Machine-learning estimates for real and hypothetical materials (not first-principles results)

We ran ML-r2SCAN+rVV10 on 75ZnO-25MgO glass (mol%) (remark: a learned potential made the glass) and found that its formation energy relative to the pure elements is -1.83 eV atom⁻¹.
When Co65Sn20Lu15 glass is calculated with ML-DFT-r2SCAN (remark: a learned potential made the glass), the formation energy relative to the pure elements is -0.01 eV atom⁻¹.
When 88HfO2-9SiO2-3ZrO2 glass (mol%) is calculated with ML-r2SCAN+rVV10 (remark: a learned potential made the glass), the formation energy relative to the pure elements is -3.66 eV atom⁻¹.
When 53GeO2-47TeO2 glass (mol%) is calculated with ML-r2SCAN+rVV10 (remark: a learned potential made the glass), the formation energy relative to the pure elements is -1.42 eV atom⁻¹.
When 55In2O3-26.4SnO2-18.6SiO2 glass (mol%) is calculated with ML-r2SCAN+rVV10 (remark: a learned potential made the glass), the formation energy relative to the pure elements is -1.93 eV atom⁻¹.
When 51MgO-19WO3-17ZrO2-13ZnO glass (mol%) is calculated with ML-r2SCAN+rVV10 (remark: a learned potential made the glass), the formation energy relative to the pure elements is -2.75 eV atom⁻¹.
We ran ML-r2SCAN+rVV10 on Ca0.36Si0.33P0.31O1.328N0.311 glass (remark: a learned potential made the glass) and found that its formation energy relative to the pure elements is -2.66 eV atom⁻¹.
When amorphous N88Te12 oxide is calculated with ML-r2SCAN+rVV10 (remark: a learned potential made the glass), the formation energy relative to the pure elements is -1.03 eV atom⁻¹.